Predictions of a model fitted to DFT (not calculations).

Crystal & Symmetry & Functional & Direction-averaged phonon thermal conductivity of the isotopically pure crystal at 300 K from the Boltzmann transport equation with r2SCAN [W/(m·K)] \\
\hline
Cs2InAlSe4 & P1 & ML-r²SCAN & 0.44 \\